Compound; Method; Remark; Separation work [J/m^2]
Mg(0001) [P63/mmc] on a Pb2OClF(001) [Cmme] substrate, coincidence cell 2; ML-r²SCAN+rVV10; this method failed a lab check; 0.63
V8N(100) [P42/mnm] on a Ni3Sn4(001) [C2/m] substrate; ML-r²SCAN+rVV10; this method failed a lab check; 3.66
In(101) [I4/mmm] on a Bi2O2Te(112) [I4/mmm] substrate; ML-r²SCAN+rVV10; this method failed a lab check; 0.78
PrHg(100) [Pm-3m] on a SiB3(010) [Imma] substrate; ML-r²SCAN+rVV10; this method failed a lab check; 2.87